Estimates, from a fitted model

Furthermore, HfGaS exhibits an ML-estimated electrical resistivity of 74 μΩ cm.

Furthermore, Al8Co4Sc exhibits an ML-estimated electrical resistivity of 122 μΩ cm.